Every entry in this file is a machine-learned estimate of what the listed functional would return, not a calculated or measured result. Some random noise has been added.

Question: For Be on a host lattice site where NiP3 (relaxed from COD 1526484) meets Si(110) (remark: an idealized interface), what is the segregation energy (final minus initial energy as the dopant leaves the semiconductor interior for the best interface site) in ML-r2SCAN? Answer: about -2.0 eV.
In ML-r2SCAN, the solute segregation energy (energy with the dopant at its preferred interface site less that with it in the semiconductor) associated with an interstitial Fe atom at the boundary between Ge(111) and a film of WGe2 (MoSi2 type) (remark: an idealized interface) is about -2.70 eV.
Within the ML-r2SCAN approximation, the segregation energy (minimum dopant energy over interface sites minus its energy within the semiconductor) for the W (bcc)/Si(111) heterointerface hosting an extra Pt atom between lattice sites (remark: an idealized interface) takes the value about -2.5 eV.
Here the interface segregation energy for H at an interstitial site at the plane of contact between WSi2 (MoSi2 type) and Si(001) (remark: an idealized interface) is given by ML-r2SCAN as -2.3 eV.
Note on O at an interstitial site at the NbRh3 (relaxed from COD 1539040)/Si(001) interface (remark: an idealized interface): segregation energy (energy change on moving the dopant from inside the semiconductor to its most stable interface site) with ML-r2SCAN is about -0.9 eV.
The best-site segregation energy (interface minus semiconductor interior) for interstitial Mn sitting between the Gd film and the SiGe(001) surface (remark: an idealized interface), according to ML-r2SCAN, is -3.7 eV.
Method: ML-r2SCAN; property: solute segregation energy (energy with the dopant at its preferred interface site less that with it in the semiconductor); structure: an interface between TaGe2 (CrSi2 type) and Si(110) containing the Zr interstitial (remark: an idealized interface); value: about -2.99 eV.
With exchange and correlation described by ML-r2SCAN, the interface segregation energy (referenced to the dopant inside the semiconductor, negative if the best interface site attracts it) for CaGe (CrB type) on Ge(110) with substitutional Mg on the Ge site at the interface (remark: an idealized interface) is -0.8 eV.
ML-r2SCAN segregation energy (negative when the best interface site is more stable than a site inside the semiconductor) for an interstitial Hf atom at the buried interface of NiP3 (relaxed from COD 1526484)-covered Si(110) (remark: an idealized interface): about -2.9 eV.
For a system consisting of the S-on-Ge substitution sitting between the VRh3 film and the Ge(001) surface (remark: an idealized interface), the ML-r2SCAN interfacial segregation energy (energy at the preferred interface site, taking the semiconductor interior as zero) is about -2.37 eV.
With exchange and correlation described by ML-r2SCAN, the segregation energy (energy change on moving the dopant from inside the semiconductor to its most stable interface site) for Bi occupying one Si site at the interface of SiGe(001) with an overlayer of Pd3P (remark: an idealized interface) is -1.10 eV.
The ML-r2SCAN number for the segregation energy per atom (most stable interface position minus a position inside the semiconductor) of S occupying one Si site at the interface of YGe (CrB type) on Si(110) (remark: an idealized interface) is -3.12 eV.
The dopant segregation energy obtained with ML-r2SCAN for Te substituting for Si placed at the Ni2In3-on-Si(001) interface (remark: an idealized interface) is about -1.9 eV.
Result for Sn on the Si sublattice where NiGe (MnP type) meets Si(111) (remark: an idealized interface), ML-r2SCAN level, bulk-to-interface transfer energy (dopant energy at the best interface site minus that in the semiconductor): -0.2 eV.
In ML-r2SCAN, the interface segregation energy associated with a substitutional As atom placed at the amorphous Lu0.8Nb0.2O1.7-on-Ge(001) interface (remark: an idealized interface; a learned potential made the glass) is -0.49 eV.
For Al occupying one Ge site at the boundary between Ge(001) and a film of Ti5Si3 (remark: an idealized interface), the bulk-to-interface segregation energy at the ML-r2SCAN level of theory is -1.00 eV.
